Predictions of a model fitted to DFT for known or invented materials (not simulated directly)

Q: What does ML-r²SCAN+rVV10 give for the (11-20) facet of trigonal Ti3TaGa2C2 (space group P3m1)?
A: The surface energy is 2.67 J/m2.

Task: estimate the ML-PBEsol result for HfC (space group Fm-3m).
Answer: resistivity at 300 K 12.7 μΩ cm

Task: estimate the ML-r²SCAN+rVV10 result for amorphous Hf24Al8.3Zr2.4O65.3 (remark: a learned potential made the glass).
Answer: Young's modulus 153 GPa

Task: estimate the ML-r²SCAN+rVV10 with HSE06 band edges result for the MgAg (100)/Cu2GeS3 (010) interface (remark: this method failed a lab check).
Answer: electron barrier 0.36 eV